A fitted model's guesses for materials that may not exist (not calculations):

With ML-r²SCAN+rVV10, we obtain for Pr3Be2CCl9 (P1) (remark: 4f levels left out) an estimated bandgap energy of 3.09 eV.
With ML-r²SCAN with HSE06 band edges, we obtain for interstitial H in SrMoO4 (I41/a) (remark: further charges may be stable) an acceptor ionization energy (0/1−) of 4.78 eV.
Calculations on BaYHO2 (Imma) with ML-hybrid DFT (HSE06) yield an electronic dielectric constant of 3.85.
Calculations on the neutral V_Ge defect in magnesium metagermanate (MgGeO3) (R-3) (Ge-rich) with ML-DFT (r2SCAN) yield a formation energy of 11.01 eV.
Calculations on Pm-3m BaMoO3(100) on P63/mmc InSe(0001) with ML-r²SCAN+rVV10 with HSE06 band edges (remark: this method failed a lab check) yield a Schottky barrier Φn of -0.11 eV.
With ML-r²SCAN+rVV10, we obtain for the caesium chloride-type RuSi(110)/Pt(111) interface (remark: this method failed a lab check) a work of interfacial separation per unit area of 4.24 J/m2.
Calculations on the (11-1) surface of La5Pd2Pt5 (C2/m) with ML-DFT (r2SCAN) yield an electron work function of 2.90 eV.
With ML-DFT (r2SCAN), we obtain for amorphous As61Ti34Y5 oxide (remark: a learned potential made the glass) a form. energy of -2.32 eV per atom.
Calculations on monolayer PdS2 on MoSi2(110) with ML-r²SCAN+rVV10 with HSE06 band edges (remark: this method failed a lab check) yield a Schottky barrier Φn of 0.67 eV.
With ML-DFT (r2SCAN), we obtain for S6CuIr5 (Immm) a B0 of 173 GPa.
With ML-r²SCAN+rVV10, we obtain for a-Si-B-O-N (cation ratio Si:B = 96:4, N/(N+O) = 0.2) (remark: a learned potential made the glass) a density (d) of 2.37 g/cm³.
Calculations on the (010) RuSi2 surface (Immm) with ML-DFT (r2SCAN) yield an electron work function of 4.82 eV.
Calculations on a-Si-Zr-B-Al-O-N (cation ratio Si:Zr:B:Al = 79:9:7:5, N/(N+O) = 0.38) with ML-r²SCAN+rVV10 (remark: a learned potential made the glass) yield a Young's modulus (Y) of 126 GPa.
With ML-DFT (r2SCAN), we obtain for an amorphous SiO2/HfO2 stack with an oxide layer whose cations are 50% dysprosium and 50% yttrium (remark: a learned potential made the glass; this method failed a lab check; the HfO2 is largely crystalline) a ΔVth of -0.390 V.
With ML-DFT (r2SCAN), we obtain for Ga2Mg3 (R-3m) an estimated bandgap energy of 0.00 eV.
Calculations on a-Ge–Si–Te–Se (37 at.% Ge, 21 at.% Si, 19 at.% Te and 23 at.% Se) with ML-r²SCAN with HSE06's shift (remark: a learned potential made the glass; this method failed a lab check) yield an estimated Tauc gap of 0.81 eV.
With ML-DFT (r2SCAN), we obtain for the Al–Pd antisite pair in W6PdAl3 (P2_1/m) (charge: 0) an energy required to interchange two atoms on nearby lattice sites of 0.30 eV.
With ML-DFT (r2SCAN), we obtain for amorphous Co71B12P17 (remark: a learned potential made the glass) an energy of formation from the elements of -0.10 eV per atom.
With ML-r²SCAN+rVV10, we obtain for the N-ended ε-Fe2N-type Ta2N(11−21)/Sr(111) interface (remark: this method failed a lab check) a work of interfacial separation per unit area of 1.67 J/m2.
Calculations on the (120) surface of AuFeTi2O7 (P-1) (from the bulk band edges) with ML-r²SCAN+U yield a valence band maximum below the vacuum level of 7.06 eV.
With ML-r²SCAN+rVV10, we obtain for Imm2 Cu2GeTe3(121) on P6/mmm LaZn5(0001), fit 2 (remark: this method failed a lab check) an interface separation energy of 1.68 J/m2.
With ML-DFT (r2SCAN), we obtain for SrMgH3F (Cmcm) a hole effective mass of 0.79 m₀.
Calculations on a film of Ca3Pt on HfO2, with 2 interfacial O atoms per nm² with ML-DFT (r2SCAN) (remark: a learned potential made the glass) yield a work of separation with slabs frozen at the interface geometry of 2.87 J/m2.
Calculations on a-SiBTiBaOx (Si:B:Ti:Ba = 67:13:11:9) with ML-DFT (r2SCAN) (remark: a learned potential made the glass) yield a static k value of 5.64.